# Predictions of a model fitted to DFT for real and hypothetical materials

Calculations on monoclinic La₂Rh₆Ga (space group C2/m) with ML-r²SCAN yield an interband contribution to ε2 at 0.5 eV of 86.
Calculations on ZrRhPdGa (space group F-43m) with ML-r²SCAN yield an interband contribution to ε2 at 0.5 eV of 62.
With ML-r²SCAN, we obtain for Ca3Pt4Bi2 (space group C2/m) an interband contribution to ε2 at 0.5 eV of 39.2.
Calculations on tetragonal Zr₂AgZn (space group P4/mmm) with ML-r²SCAN yield an interband contribution to ε2 at 0.5 eV of 61.
With ML-r²SCAN, we obtain for monoclinic Pd₈CaSb₂ (space group C2/m) an interband contribution to ε2 at 0.5 eV of 73.
Calculations on monoclinic Pd₄AuBi₂ (space group C2/m) with ML-r²SCAN yield an interband contribution to ε2 at 0.5 eV of 76.
Calculations on PdGa2 (space group P6/mmm) with ML-r²SCAN yield an interband contribution to ε2 at 0.5 eV of 33.8.
Calculations on tetragonal Sr₄AuBa₃ (space group P4/mmm) with ML-r²SCAN yield an interband contribution to ε2 at 0.5 eV of 50.
Calculations on orthorhombic LaZr₃NbS₈ (space group Amm2) with ML-r²SCAN yield an interband contribution to ε2 at 0.5 eV of 7.5.
With ML-r²SCAN, we obtain for Sc6Ga8Si2Ir2Ru11 (space group C2/m) an interband contribution to ε2 at 0.5 eV of 58.
Calculations on orthorhombic Sr₂Au₃Al (space group Pmm2) with ML-r²SCAN yield an interband contribution to ε2 at 0.5 eV of 53.
With ML-r²SCAN, we obtain for tetragonal GdPt₄P₂ (space group P4₂/mnm) an interband contribution to ε2 at 0.5 eV of 58.
Calculations on trigonal Lu₂ZrN₂ (space group P-3m1) with ML-r²SCAN yield an interband contribution to ε2 at 0.5 eV of 38.2.
With ML-r²SCAN, we obtain for Ta4AlB10 (space group P6/mmm) an interband contribution to ε2 at 0.5 eV of 79.
Calculations on hexagonal BaCu₄Zn₄ (space group P6/m) with ML-r²SCAN yield an interband contribution to ε2 at 0.5 eV of 101.
Calculations on tetragonal AgMoGa₂S₄ (space group I-42m) with ML-r2SCAN+rVV10 yield an interband contribution to ε2 at 0.5 eV of 4.51.